Rough figures, taken from calculations and perturbed at random

approximate HSE06 predicts that a complex of the La-on-Hf substitution and the Y-on-Hf substitution at nearest-neighbour separation in HfO2 in Pca21 has a ε(0/-2) above the valence band maximum of 1.37 eV.